Neural-network predictions.

The (130) face of HfHgSr2Te5 (Cmc21) (from the bulk band edges) was studied in ML-r2SCAN meta-GGA, where its ionization potential (IP) equals 4.9 eV.
The (111) face of WFeO4 (Cmmm) (from the bulk band edges) was studied in ML-r2SCAN+U, where its ionization potential (IP) equals 5.6 eV.
The (110) face of In2S3 (Cmc21) (from the bulk band edges) was studied in ML-r2SCAN+rVV10, where its ionization potential (IP) equals 6.6 eV.
Within ML-r2SCAN meta-GGA, the (10-2) face of SiTi3O8 (P-1) (from the bulk band edges) is found to have an ionization potential (IP) of 7.8 eV.
Within ML-r2SCAN+U, the (101) surface of BaCo3WF15 (P1) (from the bulk band edges) is found to have an ionization potential (IP) of 7.9 eV.
The (001) face of monoclinic WNiO4 (from the bulk band edges) was studied in ML-HSE06 hybrid DFT, where its ionization potential (IP) equals 8.1 eV.
The (101) surface of NiMnO3 (Pnma) (from the bulk band edges) was studied in ML-r2SCAN+U, where its ionization potential (IP) equals 6.5 eV.
The (102) face of ordered In0.25Ga0.5Al0.25As (I-42m) (from the bulk band edges) was studied in ML-r2SCAN meta-GGA, where its ionization potential (IP) equals 5.2 eV.
The (011) surface of BiMg2S2(PS4) (Cmcm) (from the bulk band edges) was studied in ML-r2SCAN meta-GGA, where its ionization potential (IP) equals 6.4 eV.
The (0001) surface of CaCdAlAsS2 (R3m) (from the bulk band edges) was studied in ML-r2SCAN+rVV10, where its ionization potential (IP) equals 5.0 eV.
The (001) face of Ga3KS2I2F4 (P2/c) (from the bulk band edges) was studied in ML-HSE06 hybrid DFT, where its ionization potential (IP) equals 6.9 eV.
The (10-14) surface of Tl2ReTcS4 (R-3) (from the bulk band edges) was studied in ML-r2SCAN+rVV10, where its ionization potential (IP) equals 4.9 eV.